Predictions of a model fitted to DFT for possibly hypothetical materials (not calculations)

ML-r2SCAN run on RhIrAg3Zr3Y4 in Im-3m, no. 229 finished: net magnetization = 0.002 μB per atom
ML-r2SCAN run on ZrCaTeO6 in P312, no. 149 finished: net magnetization = 0.000 μB per atom